tantalum(110)/lanthanum indate (100) (orthorhombic perovskite type) interface
functional: ML-r2SCAN+rVV10
interfacial separation: 1.26 angstrom

ScGaCu2Pd12 (Pmm2)
functional: ML-r²SCAN
second-order elastic constant C13: 139 GPa

MgNb2Mn (Ama2)
functional: ML-r²SCAN
luminous transmittance T_lum for a 10 nm thin film: 17.1 %

K7Gd3Zr2O3F18 (P63/mmc)
functional: ML-r2SCAN shifted to the HSE06 gap
theoretical maximum power conversion efficiency of a 0.5 μm thick solar cell from direct absorption: 0.0 %

MnPdZnIr2 (I-4m2)
functional: ML-r²SCAN
reflectivity at 450 nm: 62.4 %

Be2Hf2As3P (C2), beryllium vacancy (V_{Be}), defect formation energy minimized over growth conditions
functional: ML-r2SCAN with HSE06 band edges
remark: further charges may be stable
energy of formation for net charge -1 with the electron chemical potential at the VBM: 2.32 eV

K2Cu2PaTe4 (C2/m), for T = 300 K
functional: ML-r2SCAN+rVV10
frequency ω at which the normalized cumulative κL reaches 90%: 80 cm⁻¹

CaNiF4 (C2/c)
functional: ML-r2SCAN+U
normalized volume derivative of the magnetic moment, (V/M)(dM/dV): -0.01